According to ML-r²SCAN, the interface between crystalline TiTa and a-HfO2 (remark: a learned potential made the glass) has a work of adhesion Wad for rigid separation of 3.9 J/m2.

At the ML-r²SCAN level, the interface between FeGa and a-HfO2 (remark: a learned potential made the glass) shows a work of adhesion Wad for rigid separation of 0.9 J/m2.

At the ML-r²SCAN level, the interface between Ni3Mo and a-HfSiO4 (remark: a learned potential made the glass) shows a work of adhesion Wad for rigid separation of 1.1 J/m2.

At the ML-r²SCAN level, the interface between InRu and a-SiO2 (remark: a learned potential made the glass) shows a work of adhesion Wad for rigid separation of 0.1 J/m2.

According to ML-r²SCAN, the interface between NiSi and a-HfSiO4 (remark: a learned potential made the glass) has a work of adhesion Wad for rigid separation of 0.7 J/m2.

According to ML-r²SCAN, Ba3Bi on amorphous HfSiO4 (remark: a learned potential made the glass) has a work of adhesion Wad for rigid separation of 2.4 J/m2.

At the ML-r²SCAN level, the interface between HfRe and a-HfO2 (remark: a learned potential made the glass) shows a work of adhesion Wad for rigid separation of 3.9 J/m2.

At the ML-r²SCAN level, CaSi on amorphous HfO2 (remark: a learned potential made the glass) shows a work of adhesion Wad for rigid separation of 2.5 J/m2.